# ML estimates (not first-principles results)

- Ca0.5Ba0.5Zr0.5Ge0.5O3/KTaO3 heterojunction on LaScO3(001): an ML model of a dielectric-dependent hybrid+SOC (remark: this method failed a lab check) valence band discontinuity ΔE_v (positive if higher in Ca0.5Ba0.5Zr0.5Ge0.5O3) -0.3 eV
- β-Al0.25In0.25Ga1.5O3/β-Ga0.5Al1.5O3 heterojunction on β-Al1.5Ga0.5O3(−201): an ML model of a dielectric-dependent hybrid+SOC (remark: this method failed a lab check) valence band discontinuity ΔE_v (positive if higher in β-Al0.25In0.25Ga1.5O3) 0.6 eV
- β-Al0.25In0.25Ga1.5O3/β-Al0.75In0.5Ga0.75O3 heterojunction on β-In0.25Ga1.75O3(010): an ML model of a dielectric-dependent hybrid+SOC (remark: this method failed a lab check) valence band discontinuity ΔE_v (positive if higher in β-Al0.25In0.25Ga1.5O3) 0.0 eV
- β-Al0.5In0.25Ga1.25O3/β-In0.25Al0.75GaO3 heterojunction on β-In0.25Ga1.75O3(−201): an ML model of a dielectric-dependent hybrid+SOC (remark: this method failed a lab check) valence band discontinuity ΔE_v (positive if higher in β-Al0.5In0.25Ga1.25O3) 0.1 eV